formula  space group  functional  ρλ along the worst axis [×10⁻¹⁶ Ω m²]
MgCu3Au4  No. 139  ML-DFT (r2SCAN)  10
GaSi7Ir8Pd8  C2221  ML-DFT (r2SCAN)  33
Hf3Sc9Sn4C2  No. 121  ML-DFT (r2SCAN)  41
CeAuGe  No. 194  ML-DFT (r2SCAN)  197
Rh5CuZn6  No. 65  ML-DFT (r2SCAN)  14
Ba4PdSn8  No. 25  ML-DFT (r2SCAN)  125
Ca3Hf7In4Ga2C4  P4mm  ML-DFT (r2SCAN)  155
MnTi3Cu12  P4/mmm  ML-DFT (r2SCAN)  25
Zr3NiIr2Al3  No. 189  ML-DFT (r2SCAN)  57
TaFeRhIr  No. 119  ML-DFT (r2SCAN)  13
ZrHf2Al4  No. 139  ML-DFT (r2SCAN)  18
PdPt4CuGe2  P4/mmm  ML-DFT (r2SCAN)  14